# Values estimated by a neural network for known or invented materials (not first-principles results)

We ran ML-r2SCAN with HSE06's shift on melt-quenched amorphous SiO2–Al2O3–P2O5 (73.4 mol% SiO2, 19 mol% Al2O3, 7.6 mol% P2O5) (remark: a learned potential made the glass; this method failed a lab check) and found that its predicted Tauc gap is 6.92 eV.